A machine-learned model estimated all of the following values to approximate the stated functional; they are not calculations or measurements. Some random noise has been added.

In ML-estimated r2SCAN, the best-site segregation energy (interface minus semiconductor interior) associated with Bi substituting for Si at the junction of YPb2 and Si(001) (remark: an idealized interface) is about -1.3 eV.
In the ML-estimated r2SCAN description of a single C interstitial at the plane of contact between amorphous Sc0.9Al0.1O1.5 and Si(001) (remark: an idealized interface; a learned potential made the glass), the segregation energy (energy change on moving the dopant from inside the semiconductor to its most stable interface site) is -1.18 eV.
In ML-estimated r2SCAN, the segregation energy (best interface site versus semiconductor bulk, negative values favour pile-up) associated with the Mo interstitial at the Si(001) face beneath a layer of amorphous Ta0.6Si0.4O2.3 (remark: an idealized interface; a learned potential made the glass) is 0.10 eV.
Using ML-estimated r2SCAN, we find that the bulk-to-interface segregation energy for the RhSi/Ge(110) interface with the Sc interstitial (remark: an idealized interface) is -2.5 eV.
Within ML-estimated r2SCAN, the dopant segregation energy for an interstitial C atom at the Si(111) face beneath a layer of RhGa (relaxed from COD 1540930) (remark: an idealized interface) comes to -1.7 eV.
